Machine-learning estimates, not calculations

## Sr$_2$Nb$_2$O$_7$(010) [Cmc2$_1$] covered by PbTiO$_3$(100) [P4mm]
surrogate r2SCAN+rVV10 results
work of separation: 1.3 J/m²